Machine-learning estimates, not calculations

Task: estimate the ML-HSE06 result for the 0 state of Cd_C with a neighbouring V_C in SiC in F-43m (3C).
Answer: long-range migration barrier 5.79 eV

Task: estimate the ML-estimated r2SCAN result for migration of interstitial Ga in Si in Fd-3m (diamond-cubic, charge -1).
Answer: migration energy 0.91 eV